orthorhombic CaRh$_5$Si$_3$ (Cmcm); ML-r²SCAN; energy of the lowest-lying plasmon: 18.9 eV